Estimated by a model fitted to DFT

formula; method; remark; work of separation [J/m2]
P63/mmc Hf2S(0001) on Fm-3m Al(100); ML-r²SCAN+rVV10; -; 3.7
interface between Li(110) and litharge-structured SnO(001); ML-r²SCAN+rVV10; this method failed a lab check: a work of adhesion's change between two substrates; 0.7
NbTe2(10-1) [C2/m] covered by Ni3Ge(100) [Pm-3m]; ML-r²SCAN+rVV10; -; 2.2
YSi2(10-10) [P6/mmm] covered by CaAg(001) [Cmcm]; ML-r²SCAN+rVV10; -; 1.8